Predictions of a model fitted to DFT for materials that may not exist (not simulated directly)

ML-r²SCAN run on Al2Ca5As6 (Pbam, no. 55) finished: E_form = -1.18 eV per atom
ML-HSE06 with spin–orbit coupling run on In0.5Al0.5As0.3125P0.6875/Al0.9375In0.0625P heterostructure grown on AlSb(110) (remark: this method failed a lab check) finished: valence band offset ΔEv (positive if lower in In0.0625Al0.9375P) = 0.10 eV
ML-HSE run on Ac3PrS6(1 0 -1) surface (P21/m, no. 11), from the bulk band edges (remark: 4f levels left out) finished: ionization energy = 5.69 eV
ML-r²SCAN+D3 run on amorphous Sb43Se57 (remark: a learned potential made the glass) finished: energy of formation = -0.17 eV per atom